Output of a DFT surrogate for possibly hypothetical materials:

Calculations on iodine in molybdenum at 650 K with ML-DFT (r2SCAN) yield a ΔG_seg at grain boundaries of -1.73 eV.
With ML-DFT (r2SCAN), we obtain for the (110) facet of ScSb2 (Fd-3m, cubic) an E_vac − E_F of 4.36 eV.
With ML-HSE06 on a learned potential's paths, we obtain for K migration by the vacancy mechanism in KMgFeF6 (P321) (charge: 1, path: the easiest) a migration barrier of 0.80 eV.
Calculations on the (110) surface of Cs2GeSi (I-4c2) (from the bulk band edges) with ML-DFT (r2SCAN) yield an E_vac − E_VBM of 2.32 eV.